A fitted model's guesses for possibly hypothetical materials.

formula	space group	theory	E(lowest non-FM order) − E(FM) [meV per magnetic atom]
SrYFe2O5	Pmma	ML-r²SCAN+U	-134
potassium protactinium neptunium oxide K3PaNp2O9	C2	ML-r²SCAN+U	-1